At the ML-DFT (r2SCAN) level, neutral Va_Te in monoclinic Sc4GeTe4 in #12 (Te-rich) shows a formation energy E_f of 3.08 eV.

At the ML-r2SCAN+rVV10 with HSE06 band edges level, Pbcn CaNb2O6(100) on P4/nmm LaCuOS(001) shows a VBO (film relative to the substrate) of -2.92 eV.

At the ML-r2SCAN+rVV10, from the Fermi surface level, tetragonal BaSn3Pd2Se7 in #121 shows an average unscreened plasma frequency of 1.44 eV.

According to ML-hybrid DFT (HSE06), Si_Sb in half-Heusler ZrRhSb (remark: further charges may be stable) has a (0/-) charge transition level above the VBM of 0.01 eV.

According to ML-r2SCAN+rVV10, non-crystalline Sb-Te-As (27 at.% Te and 14 at.% As, balance Sb) (remark: a learned potential made the glass) has a mass density ρm of 6.00 g/cc.

At the ML-r2SCAN+rVV10 level, orthorhombic BaTe2GeSe4 in #23 (remark: without LO-TO splitting) shows a maximum zone-center phonon frequency (no LO-TO splitting) of 272 cm⁻¹.

According to ML-r2SCAN+rVV10, melilite-type Ba2ZnGe2OS6 has a CBM effective mass of 0.37 m₀.

At the ML-DFT (r2SCAN) level, orthorhombic Ba2CeO4 in #55 shows an isotropic average of the lattice thermal conductivity tensor at 300 K without isotopic disorder (phonon Boltzmann equation, r2SCAN meta-GGA) of 4.4 W/(m K).